Learned estimates of DFT results for materials that may not exist:

crystal	space group	system	functional	remark	result
Sr2In2O5	C2/m	La on Sr's site, in the growth that favours it most	ML-r2SCAN with HSE06 band edges	further charges may be stable	ΔH_f (E_F = E_VBM + E_g/2) -0.8 eV
diindium pentatelluride (In₂Te₅)	Cc	Clᵢ defect	an ML model of the study of a defect (r2SCAN+rVV10, against HSE06's band edges)	further charges may be stable	defect formation energy (DFE) with E_F at the center of the band gap, under defect-favoring growth conditions 1.2 eV
C8H8ClNO6	P-1	interstitial Cl, in the growth that favours it most	ML-r2SCAN with HSE06 band edges	further charges may be stable	ΔH_f (E_F = E_VBM + E_g/2) 2.2 eV
TbGeSe₃	P2₁/c	F_Se defect, growth conditions most conducive to defect formation	ML-r2SCAN+rVV10 with HSE06 band edges	further charges may be stable	ΔH_f (E_F = E_VBM + E_g/2) 1.3 eV
CuBO₂	I-42d	Cu-site vanadium, growth conditions most conducive to defect formation	ML-r2SCAN with HSE06 band edges	further charges may be stable	ΔH_f (E_F = E_VBM + E_g/2) 3.6 eV
ordered Ga₀.₂₅Al₀.₇₅As	P-43m	V_As defect, growth conditions most conducive to defect formation	ML-r2SCAN with HSE06 band edges	further charges may be stable	ΔH_f (E_F = E_VBM + E_g/2) 3.3 eV
calcium phosphide (Ca₃P₂)	Ia-3	As_P defect, growth conditions most conducive to defect formation	ML-r2SCAN with HSE06 band edges	further charges may be stable	ΔH_f (E_F = E_VBM + E_g/2) 0.2 eV
Bi₄In₂S₉	P-3c1	Hᵢ defect, growth conditions most conducive to defect formation	ML-r2SCAN+rVV10 with HSE06 band edges	further charges may be stable	ΔH_f (E_F = E_VBM + E_g/2) 0.8 eV
Mg₃InN₃	Ima2	V_Mg defect, growth conditions most conducive to defect formation	ML-r2SCAN with HSE06 band edges	further charges may be stable	ΔH_f (E_F = E_VBM + E_g/2) 3.8 eV
Al₂Bi₂At₂Pd₂Se₉	P1	Seᵢ defect, growth conditions most conducive to defect formation	ML-r2SCAN with HSE06 band edges	further charges may be stable	ΔH_f (E_F = E_VBM + E_g/2) 1.1 eV
CsTlTe	Pnma	Pb on Tl's site	an ML model of the study of a defect (r2SCAN+rVV10, against HSE06's band edges, with one trapped carrier's self-interaction removed)	further charges may be stable	defect formation energy (DFE) with E_F at the center of the band gap, under defect-favoring growth conditions 0.3 eV
Sr₂Sc₂O₅	C2/m	Au_Sr defect, growth conditions most conducive to defect formation	ML-r2SCAN with HSE06 band edges	further charges may be stable	ΔH_f (E_F = E_VBM + E_g/2) 1.7 eV
La2O3	P-3m1	Nd on La's site, in the growth that favours it most	ML-r2SCAN with HSE06 band edges	further charges may be stable	ΔH_f (E_F = E_VBM + E_g/2) 0.2 eV
AuInTe₂	Ibam	V_Te defect, growth conditions most conducive to defect formation	ML-r2SCAN with HSE06 band edges	further charges may be stable	ΔH_f (E_F = E_VBM + E_g/2) 1.6 eV
NaTl₇U₂O₁₀	P1	Cl_O defect	an ML model of the study of a defect (r2SCAN, against HSE06's band edges)	further charges may be stable	defect formation energy (DFE) with E_F at the center of the band gap, under defect-favoring growth conditions 1.2 eV
Ca₅SnS₆	C2/m	S_Ca defect, growth conditions most conducive to defect formation	ML-r2SCAN with HSE06 band edges	further charges may be stable	ΔH_f (E_F = E_VBM + E_g/2) 1.8 eV